Surrogate-model predictions

estimated r2SCAN+rVV10 predicts that face-centered cubic Pt(110) grown on CaCu5-type YCo5(10-10) has a work of separation of 4.53 J/m².